Estimates, from a fitted model

# ML-estimated formation enthalpy [eV/atom]; ML-estimated total thermal conductivity [W/(m K)]; ML-estimated fusion temperature [K]; ML-estimated bulk modulus [gigapascals]
Pnma ZrGe -0.92 13.5 2234 130
Tl₂Te₅ -0.13 0.53 659 20.2
ErRuBr₆ -1.25 0.76 758 12.7
Pb0.68Ca0.001CO3.319 -1.24 4.15 925 57
Nd(BrO₃)₃ -0.70 1.38 690 37.7
I4/mmm Ca₃Pt₂O₇ -2.05 4.82 1836 146
O₁.₉₁Y₀.₂₂Zr₀.₇₈ -3.82 2.14 2481 169
Y₅Tl₂₄ -0.21 27.1 877 45.4
BeSb -0.03 14.8 1165 71
Mn₁.₈Zn₁.₂S₁.₉₅ -0.83 3.21 1409 61
MgSb -0.37 2.90 999 42.1
Al4Ag -0.05 84 871 85
GeO -1.41 6.4 1023 39.6
Cs₅Zr₄F₂₁ -3.76 1.19 835 20.6
R3̄c Cs₄CdBr₆ -1.86 0.372 846 12.1
Ia3̄ Ba₃N₂ -0.66 1.11 1206 38.6